Estimates for ideal, clean interfaces

crystal & functional & remark & work of separation [J m-2] \\
\hline
Ti$_{2}$GaN(0001) [P6$_{3}$/mmc] on top of Cu$_{3}$Au(110) [Pm$\bar{3}$m] & surrogate r²SCAN+rVV10 & - & 4.07 \\
LaBO$_{3}$(100) [Pnma] on top of MgAl$_{2}$C$_{2}$(10$\bar{1}$1) [P$\bar{3}$m1] & surrogate r²SCAN+rVV10 & - & 1.27 \\
MoP$_{2}$(010) [Cmc2$_{1}$] on top of Mo$_{3}$Ge(100) [Pm$\bar{3}$n] & surrogate r²SCAN+rVV10 & - & 3.39 \\
NiB(010) [Cmcm] on top of Ca$_{2}$Ge(001) [Pnma] & surrogate r²SCAN+rVV10 & this method failed a lab check: work of separation & 1.77 \\